{"compound": "amorphous Se0.65Mg0.18Ta0.1S0.07", "method": "ML-r2SCAN+rVV10", "remark": "a learned potential made the glass", "material density [g/cm3]": 4.74}
{"compound": "amorphous Hf43Si43Zr14 oxynitride with 50% N", "method": "ML-r2SCAN+rVV10", "remark": "a learned potential made the glass", "material density [g/cm3]": 6.50}